Throughout this document, values are a machine-learned model's estimates of what the named functional would produce, not calculations or measurements. Some random noise has been added.

We consider B on Y's site next to Sc on Y's site in cubic Y2O3 (Ia-3), for which the ML-hybrid DFT (HSE06) pairing energy for neutral pair from neutral constituents (energy cost of separating the pair) is 0.68 eV.
For a pair made of yttrium substituting for gallium and an iron interstitial in zinc-blende GaP, the Eb (neutral pair from neutral constituents, positive means attraction) at the ML-hybrid DFT (HSE06) level of theory is 0.1 eV.
The ML-hybrid DFT (HSE06) binding energy for neutral pair from neutral constituents (energy cost of separating the pair) for a defect pair of Cl incorporated on the Se sublattice and F incorporated on the Se sublattice in 2H-WSe2 (P63/mmc, hexagonal) is 0.60 eV.
Going by ML-hybrid DFT (HSE06), the binding energy (positive if they attract) (between neutral defects) for a P-on-S substitution adjacent to the Ru interstitial in 2H-MoS$_2$ should be 1.8 eV.
Property: E_bind (> 0 is attractive) for neutral pair from neutral constituents; system: Ca on Si's site next to Sr on Si's site in beta-Si3N4 (P63/m); ML-hybrid DFT (HSE06) value: 1.4 eV.
If you need the binding energy for neutral defects (positive means attraction) for a pair made of bromine on the tellurium site and the gold interstitial in CdTe, ML-hybrid DFT (HSE06) gives 0.86 eV.
The binding energy for neutral defects (isolated defects minus complex) obtained with ML-hybrid DFT (HSE06) for substitutional Pt on the Ti site complexed with a Nb interstitial defect in anatase TiO₂ (I4₁/amd) is about 3.7 eV.
